At the ML-r2SCAN+rVV10 level, the Fm-3m Al (111)/Pnma Pt3Ge2 (100) interface (remark: this method failed a lab check) shows a work of separation W_sep of 3.35 J/m².

At the ML-r2SCAN+rVV10 level, the P6222 TaGe2 (0001)/P3121 Te (10-10) interface (remark: this method failed a lab check) shows a work of separation W_sep of 1.41 J/m².

According to ML-r2SCAN+rVV10, the Fm-3m Cs2PbCl6 (110)/C2/m Ca3V2O8 (100) interface (remark: this method failed a lab check) has a work of separation W_sep of 0.52 J/m².

At the ML-r2SCAN+rVV10 level, the I4/mmm In (001)/P4/nmm Bi2OS2 (001) interface, coincidence cell 2 (remark: this method failed a lab check) shows a work of separation W_sep of 0.48 J/m².